Task: estimate the ML-r2SCAN meta-GGA result for Y₂ScPtGe (Cmcm).
Answer: formation energy per atom -1.0 eV per atom

Q: What does ML-r2SCAN and r2SCAN+rVV10 give for LaYO2I2 (R3)?
A: The optical permittivity ε_opt is 4.4.

Task: estimate the ML-r2SCAN+rVV10 result for monolayer phosphorene contacted by titanium disulfide.
Answer: energy per unit area to separate the interface into unrelaxed slabs 0.3 J m⁻²

Task: estimate the ML-r2SCAN meta-GGA result for CdHfTeO6 (P312).
Answer: Tr(κ_L)/3 of the isotopically pure material at 300 K (BTE, r2SCAN functional) 5 W/m-K

Task: estimate the ML-r2SCAN meta-GGA result for an InZr gate electrode on a-ZrO₂, with 4.5 O/nm² at the interface (remark: a learned potential made the glass; this method failed a lab check).
Answer: effective work function 3.7 eV

Q: What does ML-r2SCAN+rVV10 with HSE06 band edges give for P63/mmc Zr(0001) on Fm-3m PbSe(100) (remark: this method failed a lab check)?
A: The Schottky barrier to the conduction band is 0.0 eV.

Task: estimate the ML-r2SCAN+U and HSE06 result for Mn₂SiF₈ (C2/m).
Answer: low-frequency dielectric constant 7

Task: estimate the ML-r2SCAN+U result for SrCaMnO₄ (I4mm).
Answer: formation energy per atom -2.8 eV per atom